At the ML-DFT-r2SCAN level, a stack with a mixed oxide of gadolinium (75%) and lanthanum (25%) between amorphous SiO<sub>2</sub> and amorphous HfO<sub>2</sub> (remark: a learned potential made the glass; this method failed a lab check; the HfO2 is largely crystalline) shows a ΔVt of -0.506 V.
At the ML-DFT-r2SCAN level, a stack with a mixed oxide of strontium (75%) and tellurium (25%) between amorphous SiO<sub>2</sub> and amorphous HfO<sub>2</sub> (remark: a learned potential made the glass; this method failed a lab check; the HfO2 is largely crystalline) shows a ΔVt of -1.024 V.
According to ML-DFT-r2SCAN, a stack with a mixed oxide of gadolinium (75%) and gallium (25%) between amorphous SiO<sub>2</sub> and amorphous HfO<sub>2</sub> (remark: a learned potential made the glass; this method failed a lab check; the HfO2 is largely crystalline) has a ΔVt of -0.345 V.
At the ML-DFT-r2SCAN level, a stack with a mixed oxide of titanium (75%) and gallium (25%) between amorphous SiO<sub>2</sub> and amorphous HfO<sub>2</sub> (remark: a learned potential made the glass; this method failed a lab check; the HfO2 is largely crystalline) shows a ΔVt of -0.010 V.
At the ML-DFT-r2SCAN level, amorphous SiO2/HfO2 with an oxide layer of 75% B and 25% Sc (remark: a learned potential made the glass; this method failed a lab check; the HfO2 is largely crystalline) shows a ΔVt of -0.187 V.
At the ML-DFT-r2SCAN level, amorphous SiO2/HfO2 with an oxide layer of 75% Pb and 25% La (remark: a learned potential made the glass; this method failed a lab check; the HfO2 is largely crystalline) shows a ΔVt of -0.849 V.
According to ML-DFT-r2SCAN, a stack with a mixed oxide of molybdenum (75%) and magnesium (25%) between amorphous SiO<sub>2</sub> and amorphous HfO<sub>2</sub> (remark: a learned potential made the glass; this method failed a lab check; the HfO2 is largely crystalline) has a ΔVt of -0.246 V.
At the ML-DFT-r2SCAN level, a stack with a mixed oxide of carbon (75%) and phosphorus (25%) between amorphous SiO<sub>2</sub> and amorphous HfO<sub>2</sub> (remark: a learned potential made the glass; this method failed a lab check; the HfO2 is largely crystalline) shows a ΔVt of -0.629 V.
At the ML-DFT-r2SCAN level, amorphous SiO2/HfO2 with an oxide layer of 75% Na and 25% Al (remark: a learned potential made the glass; this method failed a lab check; the HfO2 is largely crystalline) shows a ΔVt of -1.206 V.
According to ML-DFT-r2SCAN, a stack with a mixed oxide of praseodymium (75%) and zirconium (25%) between amorphous SiO<sub>2</sub> and amorphous HfO<sub>2</sub> (remark: a learned potential made the glass; this method failed a lab check; the HfO2 is largely crystalline) has a ΔVt of -0.493 V.
According to ML-DFT-r2SCAN, a stack with a mixed oxide of molybdenum (75%) and praseodymium (25%) between amorphous SiO<sub>2</sub> and amorphous HfO<sub>2</sub> (remark: a learned potential made the glass; this method failed a lab check; the HfO2 is largely crystalline) has a ΔVt of -0.357 V.
At the ML-DFT-r2SCAN level, a stack with a mixed oxide of dysprosium (75%) and strontium (25%) between amorphous SiO<sub>2</sub> and amorphous HfO<sub>2</sub> (remark: a learned potential made the glass; this method failed a lab check; the HfO2 is largely crystalline) shows a ΔVt of -0.622 V.
At the ML-DFT-r2SCAN level, a stack with a mixed oxide of terbium (75%) and holmium (25%) between amorphous SiO<sub>2</sub> and amorphous HfO<sub>2</sub> (remark: a learned potential made the glass; this method failed a lab check; the HfO2 is largely crystalline) shows a ΔVt of -0.396 V.
At the ML-DFT-r2SCAN level, a stack with a mixed oxide of gadolinium (75%) and dysprosium (25%) between amorphous SiO<sub>2</sub> and amorphous HfO<sub>2</sub> (remark: a learned potential made the glass; this method failed a lab check; the HfO2 is largely crystalline) shows a ΔVt of -0.432 V.
At the ML-DFT-r2SCAN level, amorphous SiO2/HfO2 with an oxide layer of 50% Ba and 50% V (remark: a learned potential made the glass; this method failed a lab check; the HfO2 is largely crystalline) shows a ΔVt of -0.775 V.
At the ML-DFT-r2SCAN level, a stack with a mixed oxide of holmium (75%) and dysprosium (25%) between amorphous SiO<sub>2</sub> and amorphous HfO<sub>2</sub> (remark: a learned potential made the glass; this method failed a lab check; the HfO2 is largely crystalline) shows a ΔVt of -0.352 V.
At the ML-DFT-r2SCAN level, amorphous SiO2/HfO2 with an oxide layer of 75% Ga and 25% Nb (remark: a learned potential made the glass; this method failed a lab check; the HfO2 is largely crystalline) shows a ΔVt of 0.091 V.
At the ML-DFT-r2SCAN level, a stack with a mixed oxide of tin (75%) and beryllium (25%) between amorphous SiO<sub>2</sub> and amorphous HfO<sub>2</sub> (remark: a learned potential made the glass; this method failed a lab check; the HfO2 is largely crystalline) shows a ΔVt of 0.003 V.
At the ML-DFT-r2SCAN level, a stack with a mixed oxide of gallium (75%) and yttrium (25%) between amorphous SiO<sub>2</sub> and amorphous HfO<sub>2</sub> (remark: a learned potential made the glass; this method failed a lab check; the HfO2 is largely crystalline) shows a ΔVt of -0.034 V.
At the ML-DFT-r2SCAN level, a stack with a mixed oxide of molybdenum (75%) and germanium (25%) between amorphous SiO<sub>2</sub> and amorphous HfO<sub>2</sub> (remark: a learned potential made the glass; this method failed a lab check; the HfO2 is largely crystalline) shows a ΔVt of -0.200 V.
At the ML-DFT-r2SCAN level, a stack with a mixed oxide of lanthanum (75%) and gadolinium (25%) between amorphous SiO<sub>2</sub> and amorphous HfO<sub>2</sub> (remark: a learned potential made the glass; this method failed a lab check; the HfO2 is largely crystalline) shows a ΔVt of -0.608 V.
According to ML-DFT-r2SCAN, a stack with a mixed oxide of phosphorus (75%) and praseodymium (25%) between amorphous SiO<sub>2</sub> and amorphous HfO<sub>2</sub> (remark: a learned potential made the glass; this method failed a lab check; the HfO2 is largely crystalline) has a ΔVt of -0.513 V.
According to ML-DFT-r2SCAN, a stack with a mixed oxide of lanthanum (50%) and phosphorus (50%) between amorphous SiO<sub>2</sub> and amorphous HfO<sub>2</sub> (remark: a learned potential made the glass; this method failed a lab check; the HfO2 is largely crystalline) has a ΔVt of -0.490 V.
According to ML-DFT-r2SCAN, a stack with a mixed oxide of rubidium (75%) and lanthanum (25%) between amorphous SiO<sub>2</sub> and amorphous HfO<sub>2</sub> (remark: a learned potential made the glass; this method failed a lab check; the HfO2 is largely crystalline) has a ΔVt of -1.813 V.
According to ML-DFT-r2SCAN, SiO<sub>2</sub>/HfO<sub>2</sub> (amorphous, dipole layer: S oxide, cation dose: 10.9×10¹⁴/cm²) (remark: a learned potential made the glass; this method failed a lab check; the HfO2 is largely crystalline) has a ΔVt of -0.776 V.
At the ML-DFT-r2SCAN level, an amorphous SiO<sub>2</sub>/HfO<sub>2</sub> stack with an oxide layer whose cations are 50% actinium and 50% thulium at a combined areal density of 3.6×10¹⁴ cm⁻² (remark: a learned potential made the glass; this method failed a lab check; the HfO2 is largely crystalline) shows a ΔVt of -0.433 V.
According to ML-DFT-r2SCAN, a stack with a mixed oxide of ytterbium (75%) and germanium (25%) between amorphous SiO<sub>2</sub> and amorphous HfO<sub>2</sub> (remark: a learned potential made the glass; this method failed a lab check; the HfO2 is largely crystalline) has a ΔVt of -0.212 V.
According to ML-DFT-r2SCAN, a stack with a mixed oxide of strontium (75%) and cerium (25%) between amorphous SiO<sub>2</sub> and amorphous HfO<sub>2</sub> (remark: a learned potential made the glass; this method failed a lab check; the HfO2 is largely crystalline) has a ΔVt of -0.912 V.
At the ML-DFT-r2SCAN level, amorphous SiO2/HfO2 with an oxide layer of 50% Y and 50% Zr (remark: a learned potential made the glass; this method failed a lab check; the HfO2 is largely crystalline) shows a ΔVt of -0.230 V.
According to ML-DFT-r2SCAN, a stack with a mixed oxide of titanium (75%) and lutetium (25%) between amorphous SiO<sub>2</sub> and amorphous HfO<sub>2</sub> (remark: a learned potential made the glass; this method failed a lab check; the HfO2 is largely crystalline) has a ΔVt of -0.063 V.
At the ML-DFT-r2SCAN level, a stack with a mixed oxide of tantalum (75%) and ytterbium (25%) between amorphous SiO<sub>2</sub> and amorphous HfO<sub>2</sub> (remark: a learned potential made the glass; this method failed a lab check; the HfO2 is largely crystalline) shows a ΔVt of -0.117 V.